ML-r2SCAN meta-GGA predicts that a (01-12) slab of calcium nickel titanium oxide Ca3NiTi4O12 (R-3) has an ionization potential of 5.63 eV. ML-r2SCAN meta-GGA gives a (001) slab of SrY3MoAu6O16 (I4_1/a) an ionization potential of 5.21 eV. ML-r2SCAN+rVV10 predicts that a (112) slab of Zn4Ge3Se10 (I-42d) has an ionization potential of 5.85 eV. ML-r2SCAN meta-GGA predicts that a (10-10) slab of La6MnGe2S14 (P3) has an ionization potential of 5.01 eV.